These calculated values have been blurred a little, so none is exact.

Applied to the Te vacancy adjacent to Te-site Cl (V_Te–Cl_Te) in cubic ZnTe (remark: Cl_Te–v_Te(0) can rearrange into a lower defect; the host may rearrange around Cl_Te–v_Te(0); the host may rearrange around Cl_Te–v_Te(-1)), approximate HSE06 gives the metastable E(0/-1) - E_VBM as about 0.64 eV.
If you need the impurity transfer energy from bulk GaAs to bulk Al0.25Ga0.75As for Ge replacing Al or Ga at the interface of Al0.25Ga0.75As grown on GaAs(001) (1.56×10¹⁴ per cm²), approximate r2SCAN gives 0.03 eV.
Approximate r2SCAN impurity-vacancy binding energy (positive for attraction) for vacancy-mediated Nb diffusion on the Ta sublattice in bcc Ta (No. 229): 0.04 eV.
For the interface between Ir3Mo and a-SiO2 (remark: a learned potential made the glass; doubtful), approximate r²SCAN with HSE06 band edges gives the Schottky barrier to the valence band as about 4.08 eV.
Density functional theory with approximate HSE06 + spin-orbit coupling puts the barrier height for electrons going from Hg0.5625Zn0.375Mg0.0625S0.625Se0.125Te0.25 to Cd0.0625Mg0.9375Se for the Hg0.5625Zn0.375Mg0.0625S0.625Se0.125Te0.25–CdxMg1−xSe (x = 0.0625) heterointerface on InP(001) at about 1.39 eV.
Note on a Σ11(113) grain boundary in Rh with B in hole 1 and H in hole 2: average segregation energy per defect with approximate r2SCAN is -0.1 eV.
Using approximate PBE0, we find that the binding energy (positive means attraction) for N_O^+2 + Si_Zr^0 → (N_O–Si_Zr)^+2 for Zr-site Si adjacent to O-site N (Si_Zr–N_O) in m-ZrO2 is 1.63 eV.
The approximate HSE06 + spin-orbit coupling number for the barrier height for electrons going from GaAs0.75P0.25 to AlAs of the GaAs1−xPx (x = 0.25)–AlAs heterointerface on AlAs(001) is 0.01 eV.
At the approximate HSE06 + spin-orbit coupling level, the barrier height for electrons going from In0.625Al0.375As to In0.6875Al0.3125As0.625P0.375 for In0.625Al0.375As/In0.6875Al0.3125As0.625P0.375 on InP(110) is -0.1 eV.
According to approximate HSE06 + spin-orbit coupling, the barrier height for holes going from InP to InAs0.1875P0.8125 for the InP–InAs1−xPx (x = 0.8125) heterointerface on GaAs0.375Sb0.625(110) equals -0.20 eV.
With the approximate r2SCAN functional, the energy for Ga-site substitution in the Al0.5Ga0.5As interior with respect to the main interfacial site for Mg replacing Al or Ga at the interface of Al0.5Ga0.5As grown on GaAs(001) (1.56×10¹⁴ per cm²) works out to about 0.10 eV.
Note on the GaS monolayer/Cu(100) interface (remark: this method failed a lab check: a barrier's change between two contacts, against spectra): Schottky barrier to the conduction band with approximate r²SCAN+rVV10 with HSE06 band edges is 0.34 eV.
